Machine-learning estimates, not calculations

| formula | symmetry | system | theory | remark | result |
|---|---|---|---|---|---|
| α-Al2O3 | - | Nb_Al-Zr_Al pair | surrogate HSE06 | shallow levels aren't counted | thermodynamic 0/-1 level above the valence band 6.66 eV |
| monoclinic HfO2 | P21/c | complex of a C_Hf substitution and Ta on the Hf site | estimated HSE06 | - | binding energy of the pair in charge state -4 0.89 eV |
| monoclinic ZrO2 | P21/c | Cl occupying one O site immediately neighbouring the Nb_Zr substitutional defect | estimated HSE06 | - | binding energy for Cl_O(+1) + Nb_Zr(+1) → Cl_O–Nb_Zr(+2) -0.09 eV |
| α-quartz SiO2 | - | complex of phosphorus on the oxygen site and interstitial lithium | surrogate HSE06 | - | binding energy at E_F = the valence band's top -1.48 eV |
| cubic diamond (C) | - | As on C's site next to interstitial Li | ML-predicted HSE06 | - | complex binding energy for total charge +2 -1 eV |
| 4H-SiC | - | nearest-neighbor pair of a N atom occupying a C site and a Cl_C substitution | surrogate HSE06 | - | binding energy associated with Cl_C(-1) + N_C(+1) → Cl_C–N_C(0) 0.79 eV |
| wurtzite AlN | - | O on the N site paired with a C_i interstitial | surrogate HSE06 | - | binding energy (positive if they attract) (O_N(+1) + C_i(0) → O_N–C_i(+1)) 0.57 eV |
| wurtzite GaN | P63mc | 1NN complex of Nb on the Ga sublattice with Si on the N sublattice | estimated HSE06 | - | fixed-charge binding energy for Nb_Ga(0) + Si_N(-1) → Nb_Ga–Si_N(-1) 0.56 eV |